Compound	Symmetry	Case	Functional	Remark	Result
C2H8AgClN2O4	P21/c	native carbon interstitial, growth conditions giving the lowest defect formation energy	ML-r²SCAN with HSE06 band edges	further charges may be stable	formation energy ΔE_f with the Fermi level at the center of the bandgap 5.03 eV
Cu2MgGeO4	P2/c	interstitial H	an ML model of the study of a defect (r²SCAN, against HSE06's band edges)	further charges may be stable	ΔE_f of the defect at midgap under optimal growth conditions for its formation 1.71 eV
CdInPS	R3m	substitutional manganese impurity at the indium site, growth conditions giving the lowest defect formation energy	ML-r²SCAN+rVV10 with HSE06 band edges	further charges may be stable	formation energy ΔE_f with the Fermi level at the center of the bandgap 1.00 eV
SrMgSbF	P4/nmm	substitutional arsenic impurity at the antimony site, growth conditions giving the lowest defect formation energy	ML-r²SCAN with HSE06 band edges	further charges may be stable	formation energy ΔE_f with the Fermi level at the center of the bandgap 0.05 eV
Sr2SnO4	Pbam	Sr vacancy, in the growth that favours it most	ML-r²SCAN with HSE06 band edges	further charges may be stable	formation energy ΔE_f with the Fermi level at the center of the bandgap 2.14 eV
FrCuUS3	Cmcm	missing uranium atom, growth conditions giving the lowest defect formation energy	ML-r²SCAN+rVV10 with HSE06 band edges	further charges may be stable	formation energy ΔE_f with the Fermi level at the center of the bandgap 1.82 eV
SrZrGe2O7	C2	missing oxygen atom	an ML model of the study of a defect (r²SCAN, against HSE06's band edges)	further charges may be stable	ΔE_f of the defect at midgap under optimal growth conditions for its formation 0.69 eV
SrTiO3	R3m	missing strontium atom, growth conditions giving the lowest defect formation energy	ML-r²SCAN with HSE06 band edges	further charges may be stable	formation energy ΔE_f with the Fermi level at the center of the bandgap 1.16 eV